Estimated by a model fitted to DFT

| Formula | Method | Remark | Work of separation W_sep [J m-2] |
|---|---|---|---|
| I4/mmm Y2BiO2(103) on Pnma MoO3(100) | ML-predicted r2SCAN+rVV10 | this method failed a lab check: work of separation | 1.32 |
| Pm-3m PrMg(100) on Fm-3m NdTe(100) | ML-predicted r2SCAN+rVV10 | - | 1.32 |
| Pmc21 ScAlN2(100) [wurtzite (11-20)] on Fd-3m MgAl2O4(111) | ML-predicted r2SCAN+rVV10 | - | 3.14 |
| film of lead(111) on boron subarsenide (01-12) | ML-predicted r2SCAN+rVV10 | this method failed a lab check: work of separation | 1.51 |
| film of gadolinium antimonide (100) on zirconium silicon sulfide (001) | ML-predicted r2SCAN+rVV10 | - | 1.19 |
| calcium(001) on top of magnesium tungstate (010) | ML-predicted r2SCAN+rVV10 | this method failed a lab check: a work of adhesion's change between two substrates | 1.41 |
| film of titanium diboride (10-11) on lutetium monosulfide (100) | ML-predicted r2SCAN+rVV10 | - | 1.84 |
| film of niobium monoxide (110) on ThRh3(100) | ML-predicted r2SCAN+rVV10 | - | 3.69 |
| film of TaNi3(001) on YPd3(100) | ML-predicted r2SCAN+rVV10 | - | 3.59 |
| Pbcn Mo2C(010) on P-3m1 Ti2O(10-10) | ML-predicted r2SCAN+rVV10 | - | 5.27 |